- SrSiAs2 (space group #15): ML-r2SCAN+rVV10 conduction-band effective mass 0.44 m₀
- La2Gd2Ti3O12 (space group I4/mmm): ML-DFT-r2SCAN conduction-band effective mass 0.75 m₀
- Zn2UCsTe3IO11 (space group #156): ML-r2SCAN+rVV10 conduction-band effective mass 19.5 m₀
- BiGd3O7 (space group #220): ML-DFT-r2SCAN conduction-band effective mass 0.59 m₀
- GdS2Br2 (space group #2): ML-r2SCAN+rVV10 conduction-band effective mass 11.5 m₀
- Fe2TlCsBr8 (space group #11): ML-r2SCAN+U+rVV10 conduction-band effective mass 30 m₀
- CrSF (space group #59): ML-r2SCAN+U+rVV10 conduction-band effective mass 0.88 m₀
- UNaF6 (space group #132): ML-r2SCAN+U conduction-band effective mass 29 m₀
- TiLi5Cl8 (space group #65): ML-r2SCAN+U+rVV10 conduction-band effective mass 11.7 m₀
- RuSr2IO6 (space group #12): ML-DFT-r2SCAN conduction-band effective mass 4.3 m₀
- C6H7BrN2S (space group #2): ML-r2SCAN+rVV10 conduction-band effective mass 4.4 m₀
- SnP2N4 (space group Cm): ML-DFT-r2SCAN conduction-band effective mass 0.88 m₀
- dirubidium acetylide (Rb2C2) (space group #13): ML-DFT-r2SCAN conduction-band effective mass 0.87 m₀
- Sr6RuC2N7 (space group #18): ML-DFT-r2SCAN conduction-band effective mass 3.4 m₀
- IrAgK2Cl6 (space group #148): ML-r2SCAN, without spin-orbit coupling, over all directions conduction-band effective mass 0.71 m₀
- FrGe3P4Ru (space group #46): ML-DFT-r2SCAN conduction-band effective mass 0.90 m₀
- AlBaSb2Te8 (space group #1): ML-r2SCAN+U conduction-band effective mass 0.83 m₀
- Ca4Mg2Sc2In4Te15 (space group Cmcm): ML-r2SCAN+rVV10 conduction-band effective mass 0.52 m₀
- Sn2SeS3 (space group Pm): ML-r2SCAN+rVV10 conduction-band effective mass 0.49 m₀
- NbSbTeS6 (space group #12): ML-r2SCAN+rVV10 conduction-band effective mass 0.49 m₀
- PdLi2Se2S (space group #29): ML-DFT-r2SCAN conduction-band effective mass 0.59 m₀
- C8H23AgCl2O5 (space group P-1): ML-r2SCAN+rVV10 conduction-band effective mass 1.34 m₀
- Pa2CaBa3O9 (space group #164): ML-DFT-r2SCAN conduction-band effective mass 15.4 m₀
- Ag3SbO3 (space group #81): ML-DFT-r2SCAN conduction-band effective mass 1.03 m₀
- SnCa2SiP4 (space group #82): ML-r2SCAN+rVV10, without spin-orbit coupling, over all directions conduction-band effective mass 1.02 m₀
- IrCdTlH6 (space group P312): ML-DFT-r2SCAN conduction-band effective mass 0.50 m₀
- NiGaCrV6O12 (space group #74): ML-r2SCAN+U conduction-band effective mass 5.3 m₀
- LaCeH26C32I8 (space group #42): ML-r2SCAN+rVV10 conduction-band effective mass 9.5 m₀
- ZnAg4P12 (space group #4): ML-DFT-r2SCAN conduction-band effective mass 0.61 m₀
- MnKNaCl6 (space group #149): ML-r2SCAN+U+rVV10 conduction-band effective mass 8.3 m₀
- Li5Cs2O2Br3 (space group #139): ML-r2SCAN+rVV10 conduction-band effective mass 0.44 m₀
- Nb3Rb2O5F7 (space group #15): ML-DFT-r2SCAN conduction-band effective mass 2.50 m₀